Estimated by a model fitted to DFT

With estimated HSE06, we obtain for a Ca_Hf substitution paired with Si at an O site in m-HfO2 (remark: shallow levels aren't counted) a ε(-2/-3) − E_V of 3.98 eV.